amorphous SiO2/HfO2 with an oxide layer of 75% Ba and 25% Tm | ML-r²SCAN (remark: a learned potential made the glass; this method failed a lab check; the HfO2 is largely crystalline) | threshold-voltage change (ΔVTH) -1.136 V